CeLa3Pd8 (R3m, rhombohedral) by ML-r2SCAN meta-GGA => ωp,min 2.25 eV
CoRh6Pd (C2/m, monoclinic) by ML-r2SCAN meta-GGA => ωp,min 3.84 eV
BaP2As2 (R-3m, rhombohedral) by ML-r²SCAN+rVV10 => ωp,min 1.11 eV
Y2InTe4 (R-3m, rhombohedral) by ML-r²SCAN+rVV10 => ωp,min 1.20 eV